These calculated values have been blurred a little, so none is exact.

Approximate r2SCAN with HSE06 band edges puts the n-type barrier height for the MoN/GaN(10-10) contact (remark: this method failed its lab check) at about 1.2 eV.
The table lists the approximate DFT (r2SCAN) barrier to long-range migration in three dimensions for diffusion of the Nb_Al-V_Al complex in aluminum (Al) (Fm-3m, cubic, fcc) as about 2.20 eV.
The approximate hybrid DFT (HSE06) binding energy of the complex (positive if bound) for EF at the VBM for Si on Hf's site next to Ti on Hf's site in HfSiO4 (I41/amd) (remark: the host may rearrange around Si_Hf–Ti_Hf(+2); the host may rearrange around Si_Hf(+2)) is 0.22 eV.
Using approximate hybrid DFT (HSE06), we find that the binding energy of the complex (positive if bound) for neutral pair from neutral constituents for Mo on W's site next to a vacancy of S in 2H-WS2 (P63/mmc) is -0.34 eV.
Using approximate DFT (r2SCAN), we find that the charge-state transition level (2−/−) referenced to the VBM for an oxygen–silicon divacancy (V_O–V_Si) in sinoite (disilicon dinitride oxide) is about 2.18 eV.
Based on approximate DFT (r2SCAN), the segregation free energy at grain boundaries (ΔF_seg) for Ru solute in Pd at 800 K is estimated at -0.13 eV.
The table lists the approximate DFT (r2SCAN) charge-state transition level (−/2+) referenced to the VBM for a vacancy of In next to a vacancy of O in bixbyite In2O3 (Ia-3) (remark: the host may rearrange around v_In–v_O(+2)) as 0.2 eV.
Property: segregation energy normalized by the number of defects; system: a Σ = 13 (320) molybdenum grain boundary with S in place of the tightly packed Mo atom; approximate DFT (r2SCAN) value: -2.3 eV.
The approximate hybrid DFT (HSE06) value of the segregation energy E_seg from the InAs interior for an interstitial copper atom at the interface of InAs grown on (001)-oriented GaSb (sheet concentration of 1.33×10¹⁴ atoms/cm²) is about -0.09 eV.
System: the β-Al1.5In0.5O3/β-Al0.75Ga1.25O3 heterojunction, pseudomorphic on β-Ga2O3(−201) (remark: this method failed a lab check: barrier for holes); functional: approximate dielectric-dependent hybrid + SOC; Ev(β-Al1.5In0.5O3) - Ev(β-Al0.75Ga1.25O3): about 0.2 eV.
Within approximate HSE06 + SOC, the Ev(AlAs0.5625Sb0.4375) - Ev(GaAs0.4375Sb0.5625) for the AlAs0.5625Sb0.4375/GaAs0.4375Sb0.5625 heterojunction, pseudomorphic on InP(001) comes to about -0.5 eV.
Within the approximate r2SCAN+rVV10 with HSE06 band edges approximation, the Ec(PtSe2) - Ec(In2Se3-tet) for PtSe2 on In2Se3-tet takes the value -0.4 eV.
The binding energy of the complex (positive if bound) for neutral pair from neutral constituents for the fluorine–fluorine complex (F_O–F_i) in α-quartz silicon dioxide (remark: the host may rearrange around F_O(0); F_i can rearrange into a lower defect), according to approximate hybrid DFT (HSE06), is about 7.00 eV.
As for the monoclinic Ta2O5(100)/hexagonal Na3Sb(10-10) heterojunction, the Ev(Ta2O5) - Ev(Na3Sb) with approximate r2SCAN+rVV10 with HSE06 band edges comes out at about -4.0 eV.
